# Output of a DFT surrogate for known or invented materials (not calculations)

Within ML-r2SCAN with HSE06 band edges, F vacancy in Na5Gd4Si4O16F (I-4) (remark: further charges may be stable) is found to have an E(+/0) - E_VBM of 5.0 eV.
Within ML-r2SCAN, MgCoSn4 (I4/mcm) is found to have an E_form of 0.1 eV atom⁻¹.